compound & symmetry & case & theory & remark & (0/-) thermodynamic transition level above the valence band edge [eV] \\
\hline
ordered MoSe$_{0.5}$S$_{1.5}$ & P3m1, No. 156 & Nb at the Mo position (Nb$_\text{Mo}$) & ML-r2SCAN+rVV10 with HSE06 band edges & further charges may be stable & 0.07 \\
germanium monoselenide & R3m, No. 160 & P at the Se position (P$_\text{Se}$) & ML-r2SCAN+rVV10 with HSE06 band edges & further charges may be stable & 0.00 \\